Machine-learning estimates, not calculations

1. cubic Sc2O3 (Ia-3), Sr_Sc-Zr_Sc pair: ML-HSE06 binding energy for Sr_Sc(0) + Zr_Sc(+1) → Sr_Sc–Zr_Sc(+1) 0.1 eV
2. α-Al2O3, Ni_int, q = +1: ML-HSE06 energy barrier for diffusion (excluding formation) 2.03 eV
3. rutile GeO2 (P42/mnm), Al_Ge-Ni_i complex: ML-HSE06 (remark: shallow levels aren't counted) +1/0 transition level relative to the CBM (downward) 1.41 eV
4. cubic BN, As substituting for N in the first coordination shell of the Mn-on-B substitution: ML-predicted HSE06 binding energy of the -1 complex 0.1 eV
5. 4H-SiC, Bi at a C site paired with Cl substituting for Si: ML-estimated HSE06 fixed-charge binding energy (q = -1) 2.7 eV
6. monoclinic HfO2, P at a site normally held by O and interstitial Ni on neighbouring sites: surrogate HSE06 (remark: shallow levels aren't counted) transition level above valence band (+7/+5) 1.37 eV
7. fluorite CaF2, nearest-neighbor pair of oxygen substituting for fluorine and substitutional aluminum on the calcium sublattice: ML-predicted HSE06 binding energy in the neutral charge state 5.71 eV
8. wurtzite AlN, Nb_Al-P_Al complex: estimated HSE06 (remark: shallow levels aren't counted) +4/+3 charge-state transition energy above the VBM 1.95 eV